Values estimated by a neural network for real and hypothetical materials (not simulated directly).

Calculations on Ra6Zr3Ga3Pt2Au2Br2 (space group I4/mmm) with ML-DFT-r2SCAN yield an interband ε2 (2 eV) of 12.8.

Calculations on Y3PtZn2 intermetallic (space group P-3m1, #164) with ML-DFT-r2SCAN yield a reflectance (550 nm) of 43.0 %.

With ML-DFT-r2SCAN, we obtain for Mn3Ga3FeCo9 intermetallic (space group P3m1, #156) a states at Fermi level of 0.417 per eV per atom.

With ML-DFT-r2SCAN, we obtain for MoZn6Y intermetallic (space group Fmmm, #69) a highest plasma frequency of 3.80 eV.

Calculations on La2AuAl5 intermetallic (space group Amm2, #38) with ML-DFT-r2SCAN yield an elastic constant (C11) of 129 GPa.

Calculations on In2Bi (space group Immm) with ML-r2SCAN+rVV10 yield a plasmonic quality −ε1/ε2 at 633 nm of 1.05.

Calculations on HoMoO4F (space group P21/c, #14) with ML-DFT-r2SCAN yield an elastic constant (C13) of 69 GPa.

Calculations on NaNpH2F8 (space group P-1, #2) with ML-r2SCAN+rVV10 shifted to the HSE06 gap yield a refractive index at 589 nm of 1.51.

With ML-r2SCAN + spin-orbit coupling, we obtain for BiIn2AlS6 (bismuth indium aluminum sulfide) (space group C2/m, #12) a conduction spin splitting of 0.0 meV.

Calculations on Ca2ScTaO6 (calcium scandium tantalum oxide) (space group P21/m, #11) with ML-DFT-r2SCAN yield a distance to the next conduction band of 0.10 eV.

Calculations on Sr2GdNbO6 (space group Pn-3) with ML-r2SCAN shifted to the HSE06 gap yield a Abbe number of 30.4.

Calculations on MoCrAlB2 (molybdenum chromium aluminum boride) (space group Cmcm, #63) with ML-DFT-r2SCAN yield a magnetisation of 0.004 T.

With ML-r2SCAN shifted to the HSE06 gap, we obtain for HfH2Te (space group R3m, #160) a refractive index at long wavelengths of 4.02.

With ML-r2SCAN+rVV10, we obtain for RbAgBaBr4 (space group P21/m) an elastic constant (C33) of 35 GPa.

Calculations on AlZn12InPd3S3 (space group P21/c, #14) with ML-DFT-r2SCAN yield a lowest plasma frequency of 1.71 eV.

Calculations on Sc2Ti2C3 (scandium titanium carbide) (space group C2/m, #12) with ML-DFT-r2SCAN yield a cohesive energy with spin-orbit coupling of 6.53 eV/atom.

With ML-DFT-r2SCAN, we obtain for Ba3Pt2In7 intermetallic (space group R-3m, #166) a reflectance (450 nm) of 52.2 %.

With ML-DFT-r2SCAN, we obtain for MnN (manganese nitride) (space group P63/mmc, #194) an interband ε2 (2 eV) of 12.5.

Calculations on CsRb(GaH4)2 (space group R-3m, #166) with ML-DFT-r2SCAN yield an electron mass (in the ab plane) of 0.58 m_e.

Calculations on Mn14TiVO16 (manganese titanium vanadium oxide) (space group Pmmm, #47) with ML-r2SCAN+U yield a distance to the next conduction band of its spin of 0.68 eV.

With ML-DFT-r2SCAN, we obtain for ScLa8Co4 intermetallic (space group I4/m, #87) a mean sound speed of 1.52 km/s.

Calculations on YCrTe3 (space group Pbcm) with ML-r2SCAN+rVV10 (remark: probably metallic, and in good metals electrons carry most of the heat) yield a minimum lattice thermal conductivity of 0.502 W/(m K).

Calculations on Zr15Al4In8 intermetallic (space group R32, #155) with ML-DFT-r2SCAN yield a reflectance (550 nm) of 50.9 %.

With ML-r2SCAN+rVV10, we obtain for AuTaGe5 (space group Cmcm) an interband ε2 (1.25 eV) of 40.3.